ML-r2SCAN+rVV10 with HSE06 band edges predicts that a F4̄3m ZnSe (110)/P4₂/mnm MgF₂ (100) stack has a hole barrier from ZnSe into MgF₂ of 5.6 eV.

ML-DFT-r2SCAN predicts that Hf(PO₄)F [No. 14] has a hole effective mass m_h* of 4 m₀.